Rough figures, taken from calculations and perturbed at random

Crystal, Case, Functional, "Pairing energy (Y_Hf⁻¹ + Cuᵢ⁺¹ → (Y_Hf–Cuᵢ)⁰, energy released on pairing) [eV]"
baddeleyite-type HfO₂, Cu at an interstitial site complexed with an Y-on-Hf substitution (Cuᵢ–Y_Hf), approximate HSE06, 0.43